Calculated results with some random noise added

diamond, nearest-neighbour configuration of Be occupying one C site and Si at a site normally held by C by approximate HSE06 -> binding energy for E_F pinned at the conduction band's bottom -1.84 eV
ZnTe (F-43m), Te vacancy next to a vacancy on the Te site by approximate HSE06 (remark: v_Te–v_Te can rearrange into a lower defect; v_Te can rearrange into a lower defect) -> binding energy for E_F pinned at mid-gap 0.56 eV
o-HfO2 (Pca21), first-neighbour pair formed by the V_O defect and the Y-on-Hf substitution by approximate HSE06 -> thermodynamic charge transition level (+1/0) from the valence band 4.21 eV
Cu2O, Co_i carrying total charge +1, cuprite, unpaired electrons: 2 by approximate r2SCAN (remark: The search reached its limit of time before it had tried every likely hop, so a lower path is likelier than usual) -> energy barrier for diffusion (excluding formation) (in all three dimensions) 0.08 eV
rock-salt TaC, substitutional Mo on the Ta sublattice diffusing with a Ta vacancy by approximate r2SCAN (remark: The lowest form has the vacancy as far from the guest as the definition allows, so they may repel, and be kept together only by the definition) -> energy barrier for diffusion (excluding formation) (in all three dimensions) 4.91 eV
bixbyite In2O3, 1NN complex of the Zr-on-In substitution with the O vacancy by approximate HSE06 -> neutral-state association energy -1.02 eV
sinoite (Si2N2O), nearest-neighbor pair of interstitial H and Al on the Si site by approximate HSE06 -> binding energy (positive if they attract) (Al_Si(-1) + H_i(+1) → Al_Si–H_i(0)) 1.59 eV
rutile SnO2, interstitially diffusing Pd carrying total charge +2 by approximate r2SCAN -> migration barrier (along [0 0 1]) 0.81 eV